Surrogate-model predictions

Within estimated HSE06, a single F interstitial adjacent to a vacant O site in bixbyite In2O3 is found to have an energy gain upon v_O(+2) + F_i(0) → v_O–F_i(+2) of 0.67 eV.
Within ML-HSE06, a N atom at an interstitial site paired with interstitial O in CaF2 (Fm-3m) is found to have a pair binding energy at total charge -3 of -0.56 eV.
Within ML-estimated HSE06, the I_O-O_Zr pair in Hf0.5Zr0.5O2 in hafnia's polar orthorhombic form, with Hf and Zr in alternate (001) planes is found to have a binding energy (positive if they attract) (I_O(+1) + O_Zr(-3) → I_O–O_Zr(-2)) of 3.02 eV.
The nearest-neighbour pair of substitutional O on the As site and the Ba-on-Ga substitution in zinc-blende GaAs was studied in ML-HSE06, where its neutral binding energy equals 2.56 eV.
The Br_Si-In_Si complex in diamond cubic Si (Fd-3m) was studied in estimated HSE06, where its binding energy of the pair in charge state 0 equals 1.38 eV.
Within estimated HSE06, the nearest-neighbour pair of the Na_Hf substitutional defect and As on the Hf sublattice in o-HfO2 (Pca21) is found to have a binding energy (positive if they attract) (between neutral defects) of 3.66 eV.
Na on W's site next to P on W's site in tungstenite (WS2) (P63/mmc) was studied in estimated HSE06, where its binding energy at E_F = the conduction band's bottom equals -0.63 eV.
Within estimated HSE06, the 1NN complex of the Hf-on-Si substitution with substitutional P on the O site in α-quartz SiO2 is found to have a binding energy of the neutral pair of 0.28 eV.